Estimated by a model fitted to DFT

- Si-I, single Cr interstitial and Pt at a site normally held by Si side by side: ML-predicted HSE06 (remark: shallow levels aren't counted) transition level below conduction band (+1/0) 0.78 eV
- GaN (P63mc), interstitial S atoms in the -2 charge state, wurtzite: surrogate r2SCAN long-range migration barrier 1.34 eV
- SiC, Ca atom at an interstitial site in charge state +2, 4H: ML-estimated HSE06 long-range migration barrier 2.43 eV
- θ-Al2O3, diffusing W interstitials in the +3 charge state: ML-r2SCAN migration barrier 1.58 eV
- Hf0.5Zr0.5O2 in hafnia's polar orthorhombic form, with Hf and Zr in alternate (001) planes, K on Hf's site next to La on Hf's site: ML-HSE06 (remark: shallow levels aren't counted) +1/0 level relative to the VBM 0.68 eV
- polar orthorhombic HfO2 (Pca21), first-neighbour pair formed by one Sc atom in place of a host Hf atom and one Cu atom in an interstitial position: ML-estimated HSE06 (remark: shallow levels aren't counted) +2/+1 level relative to the VBM 0.75 eV